Estimates for ideal, clean interfaces

According to surrogate r²SCAN+rVV10, cubic YZn(110) deposited on cubic perovskite RbGeI₃(110) (remark: this method failed a lab check: work of separation) has a separation work of 1.69 J m⁻².
At the surrogate r²SCAN+rVV10 level, F-43m ZnTe(110) on F-43m BeSe(110) shows a separation work of 0.17 J m⁻².